Estimates, from a fitted model

ML-estimated C_44 [GPa]:
Rb2AgBiF6 is 11.9
TlH₃F₄ is 4.88
SrMoBr₆ is 8.7
Cl₄Cs₃I₃Ni₂ is 4.87
Nd₃Tl₀.₉₂In₀.₀₈ (#221) is 25.9
Eu₂Be₂Mn is 23.5
KCeO₂ is 33.3
PbMg₀.₄Nb₀.₆O₃ is 70
CdIr₂O₄ (#227) is 58
TmAs3 is 32.8
Si₃Er is 64
Li₂Se₄W is 7.8
SrMg is 18.4
calcium fluoride hydride is 38.4
NbGe₃ is 106
Rb2AgBiBr6 is 7.7
Al₂₃Fe₂₃Co₅₄ is 126
Re₀.₁₁Rh₀.₈₉ is 186
V₀.₈Cr₀.₂ is 40.5
Cs₀.₇Na₂.₃P is 5.7
Eu2ZrZn2Ge2C is 49.2
Ti₃La₇ is 16.9
Co₂.₈₆Ni₀.₁₄O₄ is 95
ErY₂ is 25.7